Task: estimate the ML-r²SCAN result for a film of largely disordered HfBe on a-ZrO$_2$ (remark: a learned potential made the glass).
Answer: work of adhesion W$_{ad}$ for rigid separation 4.60 J/m^2

Task: estimate the ML-r²SCAN result for a film of crystalline ZrTaN$_2$ on a-Al$_2$O$_3$, with 2 interfacial O atoms per nm² (remark: a learned potential made the glass).
Answer: work of adhesion W$_{ad}$ for rigid separation 2.04 J/m^2

Task: estimate the ML-r²SCAN result for crystalline Ta3HfC4 on amorphous Al2O3 with 2 O/nm² between them (remark: a learned potential made the glass).
Answer: work of adhesion W$_{ad}$ for rigid separation 3.17 J/m^2

Q: What does ML-r²SCAN give for a film of largely disordered CaMo on a-ZrO$_2$ (remark: a learned potential made the glass)?
A: The work of adhesion W$_{ad}$ for rigid separation is 3.84 J/m^2.

Task: estimate the ML-r²SCAN result for a film of GaMn on a-HfO$_2$ (remark: a learned potential made the glass).
Answer: work of adhesion W$_{ad}$ for rigid separation 0.80 J/m^2

Task: estimate the ML-r²SCAN result for a film of Ir$_3$Cd on a-HfO$_2$ (remark: a learned potential made the glass).
Answer: work of adhesion W$_{ad}$ for rigid separation 1.32 J/m^2

Task: estimate the ML-r²SCAN result for a film of Ir$_3$Y on a-HfO$_2$ (remark: a learned potential made the glass).
Answer: work of adhesion W$_{ad}$ for rigid separation 3.04 J/m^2

Task: estimate the ML-r²SCAN result for a film of crystalline HfNiN$_2$ on a-HfO$_2$ (remark: a learned potential made the glass).
Answer: work of adhesion W$_{ad}$ for rigid separation 2.33 J/m^2

Q: What does ML-r²SCAN give for a film of Cr$_3$Mn on a-HfO$_2$, with 2 interfacial O atoms per nm² (remark: a learned potential made the glass)?
A: The work of adhesion W$_{ad}$ for rigid separation is 3.09 J/m^2.

Q: What does ML-r²SCAN give for a film of crystalline CaN on a-Al$_2$O$_3$, with 7 interfacial O atoms per nm² (remark: a learned potential made the glass)?
A: The work of adhesion W$_{ad}$ for rigid separation is 2.66 J/m^2.

Q: What does ML-r²SCAN give for a film of ZrSc on a-ZrO$_2$, with 4.5 interfacial O atoms per nm² (remark: a learned potential made the glass)?
A: The work of adhesion W$_{ad}$ for rigid separation is 4.34 J/m^2.

Q: What does ML-r²SCAN give for a film of crystalline Tc on a-ZrO$_2$ (remark: a learned potential made the glass)?
A: The work of adhesion W$_{ad}$ for rigid separation is 2.41 J/m^2.